This document contains no calculations or measurements, only machine-learned estimates of what each named method would give. Some random noise has been added.

Here the dopant segregation energy for interstitial S at the interface between TiRh3 and Si(001) (remark: an idealized interface) is given by ML-estimated r2SCAN as -4.2 eV.
Estimated relaxed interfacial work of separation for the Os(0001)/PtCoO2(01-12) (delafossite structure) boundary decorated with Mn at a coverage of 0.58 ML (remark: not checked against measurements) (ML-estimated r2SCAN): about 3.23 J/m².
The short answer is that the ML-estimated r2SCAN+rVV10 separation energy per unit area (after relaxation, impurity kept on the side that minimizes the energy) for the Au(001)/SnO2(100) (rutile structure) boundary decorated with Cl at an areal density of 8.8 nm^-2 (remark: this method failed a lab check: a work of adhesion's change between two substrates) is 0.2 J/m2.
What does ML-estimated r2SCAN give for the film-substrate work of separation (including relaxation, with the impurity remaining on the surface where it is more stable) of Zn(0001) on W-ended tungsten carbide-type WC(0001) with Al at a dose of 2.0e14 cm^-2 between them (remark: not checked against measurements)? 2.7 J/m2.
The predicted relaxed separation work (lower of the values for leaving the impurity on the film or on the substrate) for the Sn(100)/corundum-type Al2O3(0001) stack with H at a coverage of 0.42 ML between the layers (remark: not checked against measurements), using ML-estimated r2SCAN, is 0.0 J/m2.
Here the complex binding energy (sum of the two neutral formation energies minus that of the neutral pair) for the first-neighbour pair formed by an interstitial Fe atom and the As_O substitutional defect in Si2N2O (Cmc21) is given by ML-estimated HSE06 as 4.52 eV.
